Approximate values: calculated results with some random noise added.

We consider the In-for-Si substitution in layer 4 of a-Ti₀.₅₀(Si,Ge)0.50/Si₀.₅Ge₀.₅ interface sample 3 (site 1, NN: 1 Ge + 3 Si), for which the approximate r²SCAN (VASP, relaxed, spin orbit: False) bulk-to-site segregation energy is 0.09 eV.
Approximate r²SCAN with HSE06 band edges Schottky barrier to the valence band for Al on amorphous ZrO2 (remark: a learned potential made the glass; doubtful): 4.17 eV.
The short answer is that the approximate HSE06 pairing energy (n-type limit, EF = Ec, positive if bound) for Ga(Hf)-Ga(Hf) in monoclinic ordered Hf₀.₅Zr₀.₅O₂ (Pc, monoclinic, an ordered alloy) (remark: some electrons of Ga_Hf–Ga_Hf(-4) may be the host's own; some electrons of Ga_Hf(-3) may be the host's own; the host may rearrange around Ga_Hf(-3)) is -0.7 eV.
Note that the approximate HSE06 metastable double acceptor level (1-/2-) above Ev for Al(Hf)-Al(Hf) in monoclinic ordered Hf₀.₅Zr₀.₅O₂ (Pc, monoclinic, an ordered alloy) is 1.49 eV.
For As_Si in the film at the a-Ti₀.₅₀Si₀.₅₀/Si interface (sample 6, site 1, neighbors: 2 Ti, 4 Si), we find the approximate r²SCAN (Ansatz, on VASP's structure, cutoff ev: 600) change in electron Schottky barrier height to be -0.2 eV.
This section concerns Hf on In's site next to interstitial O in InGaZnO4 (P2/m, an ordered alloy), whose double donor level (2+/1+) above Ev in approximate HSE06 is about 0.8 eV.
Applied to interstitial Zr diffusion in rhombohedral LaAlO₃ (net charge +4) (remark: In r2SCAN a form with the displaced host atom further from the guest, or the host further rearranged, lies up to 0.5 eV below the lowest compact form), approximate r2SCAN gives the migration barrier in all three dimensions as about 3.3 eV.
The value we adopt for the approximate HSE06 double acceptor level (1-/2-) below Ec of Ti(Mo)-Va(S) in molybdenite (MoS₂) (P6₃/mmc, hexagonal) is about 1.0 eV.
The short answer is that the approximate HSE06 + SOC Ev(In₀.₉₃₇₅Al₀.₀₆₂₅As) - Ev(AlAs₀.₆₈₇₅Sb₀.₃₁₂₅) for In0.9375Al0.0625As/AlAs0.6875Sb0.3125 on InP(001) is 0.18 eV.
For the energy with respect to the main interfacial site when replacing Si in the silicon interior of the GaP/Si(001) heterojunction with Ge replacing an interfacial Si atom (1.69×10¹⁴ per cm²), approximate HSE06 yields 0.05 eV.
The pairing energy (neutral pair from neutral constituents, positive if bound) for Ge(Al)-Zr(Al) in α-Al₂O₃ (R-3c, rhombohedral), according to approximate HSE06, is 2.03 eV.
